## ZnBeSi₂N₄ (I4̄, tetragonal), Al-for-Be substitution, in the growth regime where the defect forms most readily
ML-r2SCAN with HSE06 band edges results
remark: further charges may be stable
ΔH_f (E_F = E_VBM + E_g/2): -0.49 eV

## Ca₃BiN (Pm3̄m, cubic), Rh-for-Ca substitution, in the growth regime where the defect forms most readily
ML-r2SCAN with HSE06 band edges results
remark: further charges may be stable
ΔH_f (E_F = E_VBM + E_g/2): 2.34 eV

## K₂Na₂HgAs₂ (R3̄m, rhombohedral), K on the Hg site, in the growth regime where the defect forms most readily
ML-r2SCAN+rVV10 with HSE06 band edges results
remark: further charges may be stable
ΔH_f (E_F = E_VBM + E_g/2): 1.03 eV

## RbBi2Se3Cl (P21/m), Cl on Se's site, in the growth that favours it most
ML-r2SCAN+rVV10 with HSE06 band edges results
remark: further charges may be stable
ΔH_f (E_F = E_VBM + E_g/2): -0.10 eV

## V₂WO₈ (Cm, monoclinic), C-for-O substitution, in the growth regime where the defect forms most readily
ML-r2SCAN with HSE06 band edges results
remark: further charges may be stable
ΔH_f (E_F = E_VBM + E_g/2): 1.95 eV

## RbErZnSe3 (Cmcm), Ba on Er's site
an ML model of the study of a defect (r2SCAN+rVV10, against HSE06's band edges) results
remark: further charges may be stable
formation energy of the defect with the Fermi level at mid-gap, under growth conditions that favour it: 0.67 eV

## Bi₇RhSi₈O₂₈ (P1, triclinic), O interstitial, in the growth regime where the defect forms most readily
ML-r2SCAN with HSE06 band edges results
remark: further charges may be stable
ΔH_f (E_F = E_VBM + E_g/2): 1.13 eV

## Al₄TiO₈ (C2/m, monoclinic), vanadium-for-Ti substitution, in the growth regime where the defect forms most readily
ML-r2SCAN with HSE06 band edges results
remark: further charges may be stable
ΔH_f (E_F = E_VBM + E_g/2): -0.06 eV

## Li₂HfGe₂O₇ (P1̄, triclinic), Li monovacancy, in the growth regime where the defect forms most readily
ML-r2SCAN with HSE06 band edges results
remark: further charges may be stable
ΔH_f (E_F = E_VBM + E_g/2): 0.79 eV

## TiSn₃As₄O₁₈ (P6₃mc, hexagonal), Ti monovacancy, in the growth regime where the defect forms most readily
ML-r2SCAN with HSE06 band edges results
remark: further charges may be stable
ΔH_f (E_F = E_VBM + E_g/2): 7.61 eV

## LiAg₂PSe₄ (I4̄3m, cubic), As-for-Se substitution
an ML model of the study of a defect (r2SCAN+rVV10, against HSE06's band edges, with one trapped carrier's self-interaction removed) results
remark: further charges may be stable
formation energy of the defect with the Fermi level at mid-gap, under growth conditions that favour it: 1.25 eV

## LaCuTeS (P2₁/c, monoclinic), N-for-Te substitution, in the growth regime where the defect forms most readily
ML-r2SCAN with HSE06 band edges results
remark: further charges may be stable
ΔH_f (E_F = E_VBM + E_g/2): 3.15 eV

## wurtzite-stannite Cu₂CdSiSe₄, H in an interstitial position
an ML model of the study of a defect (r2SCAN, against HSE06's band edges) results
remark: further charges may be stable
formation energy of the defect with the Fermi level at mid-gap, under growth conditions that favour it: 1.83 eV

## Ag2CdSnSeS3 (Cm), Ni on Ag's site
an ML model of the study of a defect (r2SCAN+rVV10, against HSE06's band edges) results
remark: further charges may be stable
formation energy of the defect with the Fermi level at mid-gap, under growth conditions that favour it: 0.67 eV

## Gd₃ONS₂ (C2/m, monoclinic), Se-for-S substitution, in the growth regime where the defect forms most readily
ML-r2SCAN with HSE06 band edges results
remark: further charges may be stable
ΔH_f (E_F = E_VBM + E_g/2): 0.25 eV

## Y₂MgSiO₆ (P2₁/c, monoclinic), H in an interstitial position
an ML model of the study of a defect (r2SCAN, against HSE06's band edges, with one trapped carrier's self-interaction removed) results
remark: further charges may be stable
formation energy of the defect with the Fermi level at mid-gap, under growth conditions that favour it: 2.05 eV

## Ag2PSe3 (P212121), interstitial H, in the growth that favours it most
ML-r2SCAN with HSE06 band edges results
remark: further charges may be stable
ΔH_f (E_F = E_VBM + E_g/2): 1.49 eV

## InP (F4̄3m, cubic), As-for-P substitution
an ML model of the study of a defect (r2SCAN+rVV10, against HSE06's band edges) results
remark: further charges may be stable
formation energy of the defect with the Fermi level at mid-gap, under growth conditions that favour it: 0.04 eV

## Cu₂GaAlSe₂S₂ (C2, monoclinic), Ni-for-Cu substitution, in the growth regime where the defect forms most readily
ML-r2SCAN with HSE06 band edges results
remark: further charges may be stable
ΔH_f (E_F = E_VBM + E_g/2): 0.46 eV

## Ag₂SnGeS₄ (Pmn2₁, orthorhombic), Th in an interstitial position, in the growth regime where the defect forms most readily
ML-r2SCAN with HSE06 band edges results
remark: further charges may be stable
ΔH_f (E_F = E_VBM + E_g/2): 3.66 eV

## Ag₂SnTe₂S (Cmc2₁, orthorhombic), Sn on the Ag site, in the growth regime where the defect forms most readily
ML-r2SCAN+rVV10 with HSE06 band edges results
remark: further charges may be stable
ΔH_f (E_F = E_VBM + E_g/2): 0.88 eV

## C₇H₂AgI₃O₂ (P2₁/c, monoclinic), O interstitial, in the growth regime where the defect forms most readily
ML-r2SCAN with HSE06 band edges results
remark: further charges may be stable
ΔH_f (E_F = E_VBM + E_g/2): 1.45 eV

## CrVO4-type InVO₄, Ru-for-vanadium substitution, in the growth regime where the defect forms most readily
ML-r2SCAN with HSE06 band edges results
remark: further charges may be stable
ΔH_f (E_F = E_VBM + E_g/2): 1.78 eV

## CaY₂Po₄ (C2/m, monoclinic), Ca monovacancy, in the growth regime where the defect forms most readily
ML-r2SCAN with HSE06 band edges results
remark: further charges may be stable
ΔH_f (E_F = E_VBM + E_g/2): 0.76 eV

## Mg3Se2S (Cc), N on Mg's site
an ML model of the study of a defect (r2SCAN+rVV10, against HSE06's band edges) results
remark: further charges may be stable
formation energy of the defect with the Fermi level at mid-gap, under growth conditions that favour it: 4.17 eV

## InGa₃P₄ (P4̄3m, cubic), Si-for-Ga substitution
an ML model of the study of a defect (r2SCAN, against HSE06's band edges) results
remark: further charges may be stable
formation energy of the defect with the Fermi level at mid-gap, under growth conditions that favour it: 0.20 eV

## ErInTe₂ (R3̄m, rhombohedral), Ag in an interstitial position
an ML model of the study of a defect (r2SCAN+rVV10, against HSE06's band edges) results
remark: further charges may be stable
formation energy of the defect with the Fermi level at mid-gap, under growth conditions that favour it: 1.21 eV

## K2NiTe2 (Immm), C on Te's site
an ML model of the study of a defect (r2SCAN, against HSE06's band edges, with one trapped carrier's self-interaction removed) results
remark: further charges may be stable
formation energy of the defect with the Fermi level at mid-gap, under growth conditions that favour it: 4.34 eV

## Sb2S6O21 (P-1), Cl on O's site, in the growth that favours it most
ML-r2SCAN+rVV10 with HSE06 band edges results
remark: further charges may be stable
ΔH_f (E_F = E_VBM + E_g/2): 1.56 eV

## SrSe (Fm3̄m, cubic), O-for-Se substitution, in the growth regime where the defect forms most readily
ML-r2SCAN+rVV10 with HSE06 band edges results
remark: further charges may be stable
ΔH_f (E_F = E_VBM + E_g/2): 1.27 eV

## Zn₂Mo₃O₈ (P6₃mc, hexagonal), Cu-for-Zn substitution
an ML model of the study of a defect (r2SCAN, against HSE06's band edges) results
remark: further charges may be stable
formation energy of the defect with the Fermi level at mid-gap, under growth conditions that favour it: 0.73 eV

## BaSc₂Si₃O₁₀ (P2₁/m, monoclinic), Dy-for-Ba substitution, in the growth regime where the defect forms most readily
ML-r2SCAN with HSE06 band edges results
remark: further charges may be stable
ΔH_f (E_F = E_VBM + E_g/2): 0.49 eV